ML-r2SCAN+rVV10 gives melt-quenched amorphous Ta₀.₄₅Al₀.₂₂Nb₀.₂Bi₀.₁₃O₂.₁₅ (remark: a learned potential made the glass) a density of 6.3 g/cm³. ML-r2SCAN+rVV10 predicts that melt-quenched amorphous Sb₁₉Se₇₀Te₁₁ (remark: a learned potential made the glass) has a density of 4.9 g/cm³. ML-r²SCAN predicts that melt-quenched amorphous Ge₈₅Si₁₅ (remark: a learned potential made the glass) has a density of 5.1 g/cm³. ML-r2SCAN+rVV10 gives melt-quenched amorphous Sn₀.₅₄Hf₀.₂₄Zn₀.₁₆Al₀.₀₆O₁.₈₁ (remark: a learned potential made the glass) a density of 7.1 g/cm³. ML-r2SCAN+rVV10 gives melt-quenched amorphous ZrHfScOxNy (Zr:Hf:Sc = 57:27:16, O:N = 51:49) (remark: a learned potential made the glass) a density of 6.6 g/cm³. ML-r2SCAN+rVV10 gives amorphous Ge22Te51Se27 (remark: a learned potential made the glass) a density of 5.0 g/cm³. ML-r2SCAN+rVV10 gives melt-quenched amorphous As₁₇Se₂₄Te₅₉ (remark: a learned potential made the glass) a density of 5.3 g/cm³. ML-r2SCAN+rVV10 predicts that melt-quenched amorphous Hf₀.₇₂Zr₀.₁₅Si₀.₁₃O₂ (remark: a learned potential made the glass) has a density of 8.0 g/cm³. ML-r2SCAN+rVV10 predicts that melt-quenched amorphous LaAlOxNy (La:Al = 54:46, O:N = 51:49) (remark: a learned potential made the glass) has a density of 5.2 g/cm³. ML-r²SCAN predicts that amorphous Fe84Mo10W6 (remark: a learned potential made the glass) has a density of 8.9 g/cm³. ML-r²SCAN predicts that a-Co₁₀Cu₂₂Ta₈Ti₆₀ (remark: a learned potential made the glass) has a density of 6.8 g/cm³. ML-r2SCAN+rVV10 gives melt-quenched amorphous Ge₀.₄₅Zn₀.₄₃Ta₀.₁₂O₁.₆₃ (remark: a learned potential made the glass) a density of 5.4 g/cm³. ML-r2SCAN+rVV10 predicts that melt-quenched amorphous P₀.₃₆Si₀.₃₄Ge₀.₃O₂.₁₈ (remark: a learned potential made the glass) has a density of 2.8 g/cm³. ML-r2SCAN+rVV10 predicts that melt-quenched amorphous Ca₅₄Ge₁₄Se₃₂ (remark: a learned potential made the glass) has a density of 3.2 g/cm³. ML-r²SCAN gives amorphous Zr56Ta18Y14Si12 (remark: a learned potential made the glass) a density of 7.4 g/cm³. ML-r2SCAN+rVV10 predicts that amorphous Ti32Ta28Nb21La19 oxide (remark: a learned potential made the glass) has a density of 5.8 g/cm³. ML-r2SCAN+rVV10 predicts that melt-quenched amorphous Zn₀.₇₉Ga₀.₁₃Sn₀.₀₈O₁.₁₄₅ (remark: a learned potential made the glass) has a density of 5.6 g/cm³. ML-r2SCAN+rVV10 predicts that melt-quenched amorphous La₀.₇₂Ti₀.₁₆W₀.₁₂O₁.₇₆ (remark: a learned potential made the glass) has a density of 6.1 g/cm³. ML-r2SCAN+rVV10 predicts that amorphous Se90Te10 oxynitride with 53% N (remark: a learned potential made the glass) has a density of 4.0 g/cm³. ML-r2SCAN+rVV10 predicts that melt-quenched amorphous Ba₀.₅₇Sn₀.₃₃W₀.₁O₁.₅₃ (remark: a learned potential made the glass) has a density of 5.8 g/cm³. ML-r2SCAN+rVV10 predicts that melt-quenched amorphous Te₀.₄₁Zn₀.₃In₀.₂₉O₁.₅₅₅ (remark: a learned potential made the glass) has a density of 5.9 g/cm³. ML-r2SCAN+rVV10 gives melt-quenched amorphous TaSrOxNy (Ta:Sr = 78:22, O:N = 57:43) (remark: a learned potential made the glass) a density of 7.8 g/cm³. ML-r2SCAN+rVV10 gives amorphous S73Al27 oxynitride with 50% N (remark: a learned potential made the glass) a density of 3.2 g/cm³. ML-r2SCAN+rVV10 predicts that melt-quenched amorphous Ge₃₅Sb₃₁Se₇Te₂₇ (remark: a learned potential made the glass) has a density of 5.6 g/cm³.